Estimated by a model fitted to DFT

crystal; symmetry; system; functional; result
zinc-blende ZnSe; -; Be_Zn–V_Zn pair with charge -2; estimated HSE06; hopping barrier for long-range diffusion 1.51 eV
TaC; Fm-3m; zinc migration by the vacancy mechanism, rock-salt, on Ta's site, paired with a vacancy of Ta; surrogate r2SCAN; kinetic barrier to long-range diffusion 4.4 eV